Surrogate-model predictions

| compound | functional | remark | work of separation [J/m²] |
|---|---|---|---|
| Hf2S (10-12) [P63/mmc] deposited on ZrO2 (11-1) [P21/c] | surrogate r²SCAN+rVV10 | this method failed a lab check: work of separation | 2.22 |